crystal & space group & functional & bulk modulus [GPa] \\
\hline
YMgMnGa9 & #12 & ML-r²SCAN & 66 \\
K2Na2ZnAs2 & #166 & ML-r²SCAN+rVV10 & 19.4 \\
Cs2CaW2O8 & #166 & ML-r²SCAN & 34.6 \\
ErFe2Ga2C & #139 & ML-r²SCAN & 125 \\